Estimates, from a fitted model

For each compound: ML-estimated Young's modulus [gigapascals]; ML-estimated Debye temperature θ_D [kelvin]; ML-estimated formation enthalpy [eV/atom]
Ta5AsB2 is 370 406 -0.68
Ti0.81Hf0.19N is 450 705 -1.82
lutetium monogermanide (LuGe) (space group Pm-3m) is 150 286 -0.88
Sc0.65Yb1.35Si2O7 is 200 534 -3.51
Sn4Pd3 is 100 234 -0.52
CoHAsO4 is 90 406 -1.39
Ti3Si0.34Ge0.66C2 is 320 729 -0.90
Ti0.38Ta0.265Re0.265V0.09C is 480 638 -0.63
NbCrIr is 280 371 -0.30
V0.7Ti0.3C0.91 is 470 921 -0.69
Fe2Si3 is 300 704 -0.34
Be0.9Te0.1 is 220 743 -0.09
Ti0.598Ru0.052Ta0.11V0.24C is 460 779 -0.78
CuBiPO (space group P4/nmm) is 60 199 -0.64
La5As2O10Cl is 100 325 -3.13
VGa4Fe2 is 170 385 -0.22
PSi2 is 110 500 -0.18
EuRh5 is 200 310 -0.21
TiMnPC3 is 290 710 -0.40
Ta0.79V0.21C (space group Fm-3m) is 500 610 -0.69
Ti3Si0.38Ge0.62C2 is 320 729 -0.90
AuB12 (space group I4/mmm) is 400 898 -0.03
HfNb4CN4 is 430 543 -1.28
Ca0.6YHo0.4In5 is 69 207 -0.50